Predictions of a model fitted to DFT for materials that may not exist (not simulated directly)

According to ML-r²SCAN, a neutral W-site vacancy in Ba₄W₃O₁₂ (space group R-3m, No. 166) (W-rich) has a formation enthalpy of 2.65 eV.
At the ML-r²SCAN level, a neutral C-site vacancy in HfTiSnC (space group P-3m1, No. 164) (C-rich) shows a formation enthalpy of 3.36 eV.
According to ML-r2SCAN+rVV10, a neutral Se-site vacancy in Sr₇Be₄As₄Se₅ (space group R-3m, No. 166) (Se-rich) has a formation enthalpy of 5.38 eV.
According to ML-r2SCAN+U, a neutral O vacancy in MgTi2O4 (space group I41/a) (O-rich) has a formation enthalpy of 6.58 eV.
According to ML-r²SCAN, a neutral Sn-site vacancy in Ti₃Au₄Sn₄ (space group I-42m, No. 121) (Sn-rich) has a formation enthalpy of 3.13 eV.
At the ML-r²SCAN level, a neutral Be-site vacancy in Cr₂BeSi₃ (space group P3₁12, No. 151) (Be-rich) shows a formation enthalpy of 1.17 eV.
According to ML-r2SCAN+rVV10, a neutral W-site vacancy in W₂₆S₅₃ (space group Pm, No. 6) (W-rich) has a formation enthalpy of 5.53 eV.
According to ML-HSE06, a neutral O-site vacancy in CaIr₂O₆ (space group P-31m, No. 162) (O-rich) has a formation enthalpy of 2.90 eV.
According to ML-r²SCAN, a neutral C vacancy in Ba12GeAs3C4 (space group Im-3) (C-rich) has a formation enthalpy of 0.69 eV.
According to ML-r²SCAN, a neutral C vacancy in PaHfC2 (space group R-3m) (C-rich) has a formation enthalpy of 1.90 eV.
At the ML-r²SCAN level, a neutral C-site vacancy in Hf₃CBi (space group Pm-3m, No. 221) (C-rich) shows a formation enthalpy of 1.80 eV.
According to ML-r²SCAN, a neutral O-site vacancy in HfSnO₄ (space group I4₁/amd, No. 141) (O-rich) has a formation enthalpy of 3.51 eV.
According to ML-r²SCAN, a neutral Ca-site vacancy in CaGa₄ (space group I4/mmm, No. 139) (Ca-rich) has a formation enthalpy of 2.37 eV.
At the ML-r²SCAN level, a neutral Ca-site vacancy in NaCaPd₂Si (space group C2, No. 5) (Ca-rich) shows a formation enthalpy of 2.67 eV.
At the ML-r²SCAN level, a neutral Ac-site vacancy in CaAc₂Zr₂P₂N₈ (space group P-1, No. 2) (Ac-rich) shows a formation enthalpy of 6.11 eV.
According to ML-r²SCAN, a neutral H-site vacancy in TlH₂PO₄ (space group P-1, No. 2) (H-rich) has a formation enthalpy of 3.23 eV.
According to ML-r²SCAN, a neutral Zr-site vacancy in Zr₂(CN₂)N₂ (space group P-3m1, No. 164) (Zr-rich) has a formation enthalpy of 10.34 eV.
According to ML-r²SCAN, a neutral O-site vacancy in K₂NiGeO₄ (space group P2/m, No. 10) (O-rich) has a formation enthalpy of 4.81 eV.
According to ML-r2SCAN+rVV10, a neutral K-site vacancy in K₃Dy₂YTe₆ (space group C2/m, No. 12) (K-rich) has a formation enthalpy of 3.08 eV.
At the ML-r²SCAN level, a neutral S-site vacancy in NaLiBaGeS₄ (space group I-4, No. 82) (S-rich) shows a formation enthalpy of 2.35 eV.
According to ML-r²SCAN, a neutral Mg-site vacancy in BaCa₄Mg (space group P4/mmm, No. 123) (Mg-rich) has a formation enthalpy of 0.64 eV.
According to ML-r²SCAN, a neutral S vacancy in CaGe2S4 (space group R-3m) (S-rich) has a formation enthalpy of 1.46 eV.
According to ML-r²SCAN, a neutral Sb vacancy in NbMnSb2 (space group R-3m) (Sb-rich) has a formation enthalpy of 2.22 eV.
At the ML-r²SCAN level, a neutral O-site vacancy in GdB₃O₆ (space group R3, No. 146) (O-rich) shows a formation enthalpy of 6.26 eV.